At the ML-HSE06 hybrid DFT level, CsCd2Cr2F11(101) surface (I4/mmm, No. 139) (from the bulk band edges) shows an ionization potential of 7.82 eV. At the ML-r2SCAN meta-GGA level, W4AlS12(10-1) surface (C2/m, No. 12) shows a surface energy per unit area of 0.10 J m-2. At the ML-r²SCAN+rVV10 level, ML arsenene in contact with Pd(110) shows a work of separation without relaxation of 2.64 J m-2. At the ML-r2SCAN meta-GGA level, Lu5SbO5(101) surface (C2/m, No. 12) shows a work function φ of 2.87 eV. At the ML-r²SCAN+rVV10 level, KTe2I (Pmma, No. 51) shows a modulus of rigidity of 8.1 GPa. According to ML-r2SCAN meta-GGA, LaLu7Nb8O32 (C2, No. 5) has a formation energy of -3.45 eV per atom. According to ML-r²SCAN+rVV10 with HSE06 band edges, a Pd(001) coating on BiOCl(001) (matlockite type) has an n-type Schottky barrier height of 0.13 eV. According to ML-r²SCAN+rVV10, two-layer HfBr (remark: this method failed a lab check) has an ideal work of separation of 0.288 J m-2. According to ML-r2SCAN meta-GGA, Hf4AlBi2 (I4/mcm, No. 140) has a bulk elastic modulus of 91 GPa. According to ML-DD-RSH-CAM with spin-orbit coupling, RbLaIn4Br8 (P1, No. 1) has a predicted electronic band gap of 3.73 eV. At the ML-r²SCAN+rVV10 level, Sn5PbHg3S (P1) shows a bulk elastic modulus of 37.1 GPa. According to ML-r2SCAN meta-GGA, crystalline Mo3W on an a-HfO2 substrate (remark: a learned potential made the glass) has an ideal work of separation with unrelaxed surfaces of 2.57 J m-2. At the ML-r²SCAN with HSE06 band edges level, C vacancy in C6H7NO2S (Pc) (in the growth that favours it most) (remark: further charges may be stable) shows a formation energy for EF in the middle of the band gap of 0.63 eV. At the ML-r²SCAN+rVV10 with HSE06 band edges level, monolayer MoSe2 on PdBi2 (remark: this method failed a lab check) shows an n-type Schottky barrier height of 0.39 eV. According to ML-r2SCAN meta-GGA, glassy La2O3-SrO (48.1 mol% La2O3, balance SrO) (remark: a learned potential made the glass) has a static dielectric constant ε0 of 21.0. At the ML-r²SCAN+U level, BiSr2F8 (I222) shows a formation energy of -3.30 eV per atom. According to ML-r2SCAN meta-GGA, MgRh3P (Pm-3m) has a predicted electronic band gap of 0.00 eV. According to ML-r²SCAN with HSE06 band edges, the Cu/AlGaN2(10-10) interface (remark: this method failed a lab check) has an n-type Schottky barrier height of 2.17 eV. At the ML-DFT (PBEsol) level, LaDyO3 (Pnma) shows a formation energy of -3.56 eV per atom. According to ML-r²SCAN+rVV10 with HSE06 band edges, an In(101) coating on La2SiO5(−101) (X1 oxyorthosilicate type) has an n-type Schottky barrier height of 2.45 eV. According to ML-r²SCAN+rVV10 with HSE06 band edges, IrGe(001)/Sb2Se3(100) (remark: this method failed a lab check) has an n-type Schottky barrier height of 0.54 eV. At the ML-r2SCAN meta-GGA level, CaMgGe4RhAu (R-3m, No. 166) shows an ωp of 4.21 eV. At the ML-r²SCAN+rVV10 level, two-layer AgGaAs2S6 (remark: this method failed a lab check) shows an ideal work of separation of 0.279 J m-2. According to ML-r2SCAN meta-GGA, the (10-10) surface of Al3V3IrOs9 (P-3m1) has a surface energy per unit area of 3.07 J m-2. According to ML-HSE06 hybrid DFT, glassy Si0.69Al0.25Sc0.06OxNy (N/(N+O) = 0.24) (remark: a learned potential made the glass) has a predicted electronic gap counting tail states of 4.50 eV. According to ML-r2SCAN meta-GGA, glassy Al0.79Ta0.13Si0.08O1.67 (remark: a learned potential made the glass) has a predicted electronic gap counting tail states of 4.00 eV. At the ML-HSE06+D3 level, C8H24Ge2InP (P-1, No. 2) shows a formation energy of -0.12 eV per atom. At the ML-r²SCAN+rVV10 level, an Ag(111)/AlN(10-10) junction, fit 2 (remark: this method failed a lab check) shows a work of separation W_sep of 1.45 J m-2. According to ML-HSE06 + SOC, the MgS0.1875Se0.8125–Zn0.375Mg0.625Te heterointerface, (001) orientation, at the in-plane lattice constant of ZnTe (remark: this method failed a lab check) has a valence band offset of MgS0.1875Se0.8125 with respect to Zn0.375Mg0.625Te of -1.38 eV. According to ML-r²SCAN+rVV10, tin telluride(0001) surface (R-3m, No. 166) has a surface energy per unit area of 0.23 J m-2. At the ML-r2SCAN meta-GGA level, the Y2C/4H-SiC(000-1) interface shows a specific interface energy γi of 0.98 J m-2. At the ML-r²SCAN+U level, La4AlGa3O12 (R-3c, No. 167) shows a predicted electronic band gap of 4.55 eV.